SrZnTe₂ in C2/c, No. 15 | ML-HSE06 | estimated band gap in the presence of spin-orbit coupling 2.08 eV